Estimated by a model fitted to DFT

[ML-estimated r2SCAN+rVV10] CoGe (110)/Ca (100): work of separation = 2.34 J/m²